Estimates for ideal, clean interfaces

ML-r2SCAN+rVV10 predicts that PdSi (011) [Pnma] on BaGeO3 (001) [P2_12_12_1] (remark: this method failed a lab check: work of separation) has a work of separation of 1.26 J/m².
ML-r2SCAN+rVV10 gives TbAs (100) [Fm-3m] on Ir3Ge7 (100) [Im-3m] a work of separation of 1.35 J/m².
ML-r2SCAN+rVV10 predicts that Nb (111) [Im-3m] on Au (110) [Fm-3m] has a work of separation of 4.22 J/m².
ML-r2SCAN+rVV10 gives Bi (01-12) [R-3m] on LuPd (110) [Pm-3m] a work of separation of 1.67 J/m².
ML-r2SCAN+rVV10 gives I41md NbP(001) on I4/mmm HfH2(101) a work of separation of 3.09 J/m².
ML-r2SCAN+rVV10 predicts that ThTe (110) [Pm-3m] on Mg2Si (110) [Fm-3m] (remark: this method failed a lab check: work of separation) has a work of separation of 1.13 J/m².
ML-r2SCAN+rVV10 gives InSe (0001) [P-6m2] on BaI2 (001) [Pnma] a work of separation of 0.21 J/m².
ML-r2SCAN+rVV10 predicts that the NiSi (011)/RuAl (110) interface (remark: this method has passed no lab check, and failed one on pairs that react) has a work of separation of 3.61 J/m².
ML-r2SCAN+rVV10 predicts that NdPt2 (110) [Fd-3m] on Ba4Sb2O (001) [I4/mmm] (remark: this method failed a lab check: work of separation) has a work of separation of 1.45 J/m².
ML-r2SCAN+rVV10 predicts that the La2SiO5 (100)/W (110) interface (remark: this method failed a lab check: a work of adhesion's change between two substrates) has a work of separation of 1.4 J/m².
ML-r2SCAN+rVV10 predicts that Hf (0001) [P6_3/mmc] on V3B4 (001) [Immm] has a work of separation of 5.23 J/m².
ML-r2SCAN+rVV10 predicts that Hf5Ge3 (10-10) [P6_3/mcm] on Si3Ge (112) [P-4m2] [diamond structure (110)] (remark: this method failed a lab check: work of separation) has a work of separation of 3.46 J/m².
ML-r2SCAN+rVV10 gives CaBr2 (100) [Pnnm] on CaAgAs (10-10) [P-62m] a work of separation of 0.97 J/m².
ML-r2SCAN+rVV10 gives TiB2 (10-12) [P6/mmm] on LuNiSb (100) [F-43m] (remark: this method failed a lab check: work of separation) a work of separation of 3.08 J/m².
ML-r2SCAN+rVV10 predicts that NiTe2 (0001) [P-3m1] on NbP (103) [I4_1md] has a work of separation of 0.89 J/m².
ML-r2SCAN+rVV10 gives ZrSi (001) [Cmcm] on CsAuCl3 (112) [I4/mmm] (remark: this method failed a lab check: work of separation) a work of separation of 2.1 J/m².